Estimates, from a fitted model

For each compound: ML-estimated elastic stiffness c_12 [gigapascals]; ML-estimated melting point [K]; ML-estimated elastic modulus [GPa]
Ho2Sn2GeO9 108 1902 208
ZnAg2Cl4 18.4 545 15.8
Ca5P2.85I0.15O12F 45.1 1903 108
Nd0.31Ho0.69 26.0 1420 53
V0.1Mn0.9 60 1532 189
Cl4Gd 15.7 733 27.3
O4SbY 80 2086 176
tetragonal Si2V3 (P4/mbm, tetragonal) 104 2228 291
Ta0.2W0.8 (Im-3m) 196 3454 367
Nd5FeSn3 40.4 1564 78
FeAg 77 1327 115
BiNbTe4 24.1 1152 50.1
Co0.1Ni0.9 131 1693 230
HoZr 40.7 1691 75
Li6O6S 40.1 1208 87
LiBr0.3Cl0.7 22.0 833 47.6
cubic As3Si (Pm-3n, cubic) 39.6 945 76
Bi0.8075Cr0.1425O 31.4 1170 75
cubic NiSc2 (Fm-3m, cubic) 69 1285 66
F2 3.57 78.0 8.9
Cu3Ga2O12Si3 105 1636 196
Cd3Ga2O12Si3 111 1707 185
Cl4Mn 9.1 412 19.7
CsO7S2Sm4Ta 71 2049 128
CdFH 38.2 582 41.5
Li13Ge5 19.6 1043 64
Mo3Sb6.24Te0.76 75 1472 156
Fe0.89Ni0.11 129 1642 181
PbMg0.27Nb0.73O3 73 1450 130
NdNi2Al2C 94 1648 167
AsInO4 70 1523 116
Cl4Na6O 15.4 973 40.8